# Output of a DFT surrogate for possibly hypothetical materials (not first-principles results)

ML-DFT-r2SCAN run on RuRh₆Pt in No. 123 finished: free-carrier plasma frequency = 7.26 eV